Provenance: each value below was estimated by a machine-learned model emulating the named method, and none was calculated or measured. Some random noise has been added.

For reference, the surrogate r2SCAN meta-GGA segregation energy (negative when the best interface site is more stable than a site inside the semiconductor) for antimony occupying one Si site at the interface of TaB₂ on Si(100) (remark: an idealized interface) is -0.6 eV.
If you need the interface segregation energy (referenced to the dopant inside the semiconductor, negative if the best interface site attracts it) for the H_i defect located at the Si(111)/TiNi₃ boundary (remark: an idealized interface), surrogate r2SCAN meta-GGA gives about -0.9 eV.
Surrogate r2SCAN meta-GGA | a substitutional tin atom sitting between the ScIr film and the Si(110) surface (remark: an idealized interface) | best-site segregation energy | -0.45 eV
Going by surrogate r2SCAN meta-GGA, the segregation energy (energy change on moving the dopant from inside the semiconductor to its most stable interface site) for substitutional nitrogen on the Si site at the Si(111) face beneath a layer of Ta₃Sn (remark: an idealized interface) should be about -3.1 eV.
For reference, the surrogate r2SCAN meta-GGA segregation energy (energy change on moving the dopant from inside the semiconductor to its most stable interface site) for the MoNi₃/Si(110) heterointerface hosting interstitial carbon (remark: an idealized interface) is -2.1 eV.
The surrogate r2SCAN meta-GGA number for the energy of segregation (dopant at the optimal interface site minus dopant in the semiconductor) of carbon substituting for Si at the IrGa/Si(110) interface (remark: an idealized interface) is -0.4 eV.
Based on surrogate r2SCAN meta-GGA, the segregation energy per dopant atom for the YPt₂ (relaxed from COD 2310882)/Si(100) interface with boron substituting for Si (remark: an idealized interface) is estimated at about -0.5 eV.
The table lists the surrogate r2SCAN meta-GGA energy of segregation (dopant at the optimal interface site minus dopant in the semiconductor) for the S_i defect at the junction of Ta₂Si (CuAl2 type) and Si(100) (remark: an idealized interface) as about -2.9 eV.
The surrogate r2SCAN meta-GGA functional places the minimum segregation energy (interface minus semiconductor interior, at the most favourable site) for magnesium occupying one Ge site where RuO₂ meets Ge(100) (remark: an idealized interface) at about -4.2 eV.
Modelling one zinc atom in an interstitial position at the interface of La on Si(110) (remark: an idealized interface) with surrogate r2SCAN meta-GGA, one finds that the interface segregation energy (lowest-energy interface site minus semiconductor bulk site) is -2.0 eV.
The surrogate r2SCAN meta-GGA functional places the interfacial dopant segregation energy for an extra zinc atom between lattice sites at the interface of Si(110) with an overlayer of Hf (remark: an idealized interface) at -2.55 eV.
Within surrogate r2SCAN meta-GGA, the segregation energy (dopant energy at the best interface site minus that inside the semiconductor) for interstitial oxygen at the interface between ZrGe (FeB type) and Ge(100) (remark: an idealized interface) comes to -2.18 eV.
For the segregation energy (final minus initial energy as the dopant leaves the semiconductor interior for the best interface site) for the chlorine interstitial at the interface between Zr (hcp) and Ge(100) (remark: an idealized interface), the surrogate r2SCAN meta-GGA value is -2.9 eV.
The value we adopt for the surrogate r2SCAN meta-GGA segregation energy (energy change on moving the dopant from inside the semiconductor to its most stable interface site) of tungsten at an interstitial site at the interface between Be₅Au and Si(110) (remark: an idealized interface) is -2.04 eV.
Surrogate r2SCAN meta-GGA segregation energy (dopant energy at the best interface site minus that inside the semiconductor) for one carbon atom in an interstitial position located at the Ge(100)/Ti₃Cu₄ (relaxed from COD 1525233) boundary (remark: an idealized interface): -4.77 eV.
